Values estimated by a neural network:

ML-DFT (r2SCAN) run on NdAuSn (space group F-43m), at 300 K finished: isotopically pure κph = 4.0 W m-1 K-1
ML-r2SCAN+rVV10 run on triclinic Mg8Cd3SnS12 (space group P1, triclinic), temperature: 300 finished: lattice contribution to the thermal conductivity at 300 K (directional average, single isotope per element, r2SCAN + BTE) = 3.12 W m-1 K-1
ML-DFT (r2SCAN) run on Mg3CdS4 (space group P-43m), temperature: 300 finished: lattice contribution to the thermal conductivity at 300 K (directional average, single isotope per element, r2SCAN + BTE) = 13.6 W m-1 K-1
ML-r2SCAN+rVV10 run on tetragonal ZnSiAs2 (space group I-42d, tetragonal), temperature: 300 finished: lattice contribution to the thermal conductivity at 300 K (directional average, single isotope per element, r2SCAN + BTE) = 24.4 W m-1 K-1
ML-DFT (r2SCAN) run on monoclinic LaTiVO6 (space group Cm, monoclinic) finished: lattice contribution to the thermal conductivity at 300 K (directional average, single isotope per element, r2SCAN + BTE) = 2.30 W m-1 K-1
ML-DFT (r2SCAN) run on triclinic Na4GeO4 (space group P-1, triclinic), calculated at 300 K finished: isotopically pure κph = 3.3 W m-1 K-1
ML-DFT (r2SCAN) run on monoclinic Th2HfO6 (space group P2/c, monoclinic), calculated at 300 K finished: isotopically pure κph = 6.4 W m-1 K-1
ML-DFT (r2SCAN) run on tetragonal BeMgGe2P4 (space group I-4, tetragonal) finished: lattice contribution to the thermal conductivity at 300 K (directional average, single isotope per element, r2SCAN + BTE) = 32 W m-1 K-1
ML-DFT (r2SCAN) run on orthorhombic K8Be8H7BrCl16 (space group Pnma, orthorhombic), calculated at 300 K finished: isotopically pure κph = 0.46 W m-1 K-1
ML-DFT (r2SCAN) run on hexagonal Zn3Sc3N5 (space group P63/mmc, hexagonal) finished: lattice contribution to the thermal conductivity at 300 K (directional average, single isotope per element, r2SCAN + BTE) = 7.1 W m-1 K-1
ML-r2SCAN+U run on Mn4Cr6O13 (space group Cc), at 300 K finished: isotopically pure κph = 13.7 W m-1 K-1
ML-DFT (r2SCAN) run on triclinic Na2Gd3Zr3Ti5O23 (space group P-1, triclinic), calculated at 300 K finished: isotopically pure κph = 2.32 W m-1 K-1
ML-DFT (r2SCAN) run on AlSi4As (space group Pmn21), at 300 K finished: isotopically pure κph = 48 W m-1 K-1
ML-DFT (r2SCAN) run on Li3MgGa3S7 (space group Pna21) finished: lattice contribution to the thermal conductivity at 300 K (directional average, single isotope per element, r2SCAN + BTE) = 8.6 W m-1 K-1
ML-r2SCAN+U run on Ba5InFeMoO10 (space group C2/c), at 300 K finished: isotopically pure κph = 2.44 W m-1 K-1
ML-r2SCAN+rVV10 run on monoclinic CsZnTeS (space group Cc, monoclinic), calculated at 300 K finished: isotopically pure κph = 0.61 W m-1 K-1